Formula & Symmetry & Method & m_h* [m_e] \\
\hline
C7H13Br2N3OPt & P-1 & ML-r²SCAN+rVV10 & 8.4 \\
SrNi2F6 & P-31m & ML-r²SCAN+U & 16.5 \\
RaTi(PO4)2 & C2/m & ML-r²SCAN & 3.14 \\
Li6Si2Se7 & C2/c & ML-r²SCAN+rVV10 & 1.58 \\
CoFeNp2O8 & Cmmm & ML-r²SCAN & 5.9 \\
KTlNiF6 & P-31c & ML-r²SCAN+U & 30.6 \\
Ba5In2Se8 & Cmcm & ML-r²SCAN+rVV10 & 1.67 \\
FeNO4 & P3121 & ML-r²SCAN+U & 11.3 \\